- LaAl3 (R-3m): ML-DFT (r2SCAN) resistivity times mean free path along worst axis 30.1 ×10⁻¹⁶ Ω m²
- tetragonal ordered AgIn₀.₅Ga₀.₅S₂ (I-4), N_S, at the chemical potential limit most favorable to the defect: ML-r2SCAN with HSE06 band edges (remark: further charges may be stable) formation energy with Fermi level at valence band top (charge +1) 3.91 eV
- orthorhombic Ni₅Te₂Y (Immm): ML-DFT (r2SCAN) daylight through a 10 nm film 35.0 %
- rhombohedral BaCoMo₂O₈ (R-3): ML-r2SCAN+U shifted to the HSE06 gap efficiency of an ideal solar cell 0.5 μm thick by direct absorption 0.0 %
- tetragonal Ir₆PdRu (P4/mmm): ML-DFT (r2SCAN) states at the Fermi level 0.94 per eV per atom
- triclinic ordered Ga₀.₅Al₁.₅Te₃ (P-1): ML-DFT (r2SCAN) net moment 0.000 μB per atom
- orthorhombic CoGa₂La (Pmm2): ML-DFT (r2SCAN) reflectance (550 nm) 51.6 %
- trigonal Cr₆InTe₈ (P-3m1): ML-DFT (r2SCAN) largest spin moment within a sphere 3.55 μB